These calculated values have been blurred a little, so none is exact.

The segregation energy relative to the bulk obtained with approximate HSE06+SOC for the Si/amorphous Ti0.50Si0.50 interface (sample 10) with In in place of Si at site 1 of layer 1 (neighboring atoms: 1 Ti and 4 Si) is about -1.07 eV.
Question: For a complex of a magnesium-on-zirconium substitution and a lanthanum-on-zirconium substitution in monoclinic ZrO2 (P21/c) (remark: the host may rearrange around La_Zr–Mg_Zr(-1)), what is the metastable E_c − ε(1−/2−) in approximate HSE06 hybrid DFT? Answer: 2.90 eV.
Checked the approximate r²SCAN+rVV10 with HSE06 band edges conduction-band edge of AlF3 above that of SrCN2 for AlF3(10-14)/SrCN2(01-12) and got about 1.0 eV.
Approximate HSE06+SOC predicts the valence-band edge of Zn0.125Cd0.875S0.875Te0.125 above that of InAs0.125P0.875 for Zn0.125Cd0.875S0.875Te0.125/InAs0.125P0.875 on InP(110) to be -0.56 eV.
Question: For a bilayer with MgI2 on top of InSe, what is the conduction-band edge of MgI2 above that of InSe in approximate r²SCAN+rVV10 with HSE06 band edges? Answer: 2.09 eV.
For migration of the N_O–v_O pair in tetragonal SnO (P4/nmm, q = -1) (remark: In r2SCAN, at the highest saddle, a mostly filled level lies 0.15 eV above the host's conduction edge, so with that method's gap the defect may not hold this charge there), we find the approximate r2SCAN meta-GGA E_m (3D, upper bound) to be about 3.2 eV.
